Rough figures, taken from calculations and perturbed at random

Task: estimate the approximate HSE06 result for the (Si_Hf + Ti_Hf) complex in m-HfO2 (remark: the host may rearrange around Si_Hf–Ti_Hf(+2)).
Answer: charge-state transition level (2+/1+) referenced to the VBM 0.1 eV

Task: estimate the approximate HSE06 result for the (N_O + V_Al) complex in theta-Al2O3 (remark: N_O–v_Al(-3) may not be converged; N_O–v_Al(-4) may not be converged; N_O–v_Al can rearrange into a lower defect).
Answer: charge-state transition level (3−/4−) referenced to the VBM 4.32 eV

Task: estimate the approximate HSE06 result for S on C's site next to interstitial F in 4H-SiC (P63mc).
Answer: charge-state transition level (1+/0) referenced to the VBM 3.05 eV

Q: What does approximate HSE06 give for the (O_i + O_i) complex in beta-Si3N4 (P63/m) (remark: O_i–O_i can rearrange into a lower defect)?
A: The acceptor ionization energy (0/1−) is 1.79 eV.

Q: What does approximate HSE06 give for the (V_Ga + V_N) complex in wurtzite GaN (P63mc)?
A: The pair binding energy (positive means attraction) for (V_Ga-V_N)[3+] from V_Ga[1+] + V_N[2+] is 2.22 eV.

Task: estimate the approximate HSE06 result for the (C_B + C_B) complex in c-BN.
Answer: charge-state transition level (2+/1+) referenced to the VBM 4.31 eV

Task: estimate the approximate HSE06 result for the (Ga_Al + S_N) complex in wurtzite AlN (P63mc).
Answer: acceptor ionization energy (0/1−) 4.9 eV

Task: estimate the approximate HSE06 result for the (N_O + Sc_Zr) complex in monoclinic ZrO2 (remark: the host may rearrange around N_O(+3)).
Answer: pair binding energy (positive means attraction) for (N_O-Sc_Zr)[2+] from N_O[3+] + Sc_Zr[1−] 1.4 eV